Surrogate-model predictions

## baddeleyite-type HfO2, complex of tellurium at an oxygen site and a V_Hf vacancy
ML-predicted HSE06 results
binding energy for Te_O(0) + v_Hf(-2) → Te_O–v_Hf(-2): 5.58 eV

## 3C-SiC, -1 state of interstitial P
ML-predicted HSE06 results
energy barrier for diffusion (excluding formation): 1.65 eV

## wurtzite GaN, vacancy of Ga next to a vacancy of Ga
estimated HSE06 results
remark: shallow levels aren't counted
-3/-4 ionization level above the VBM: 2.67 eV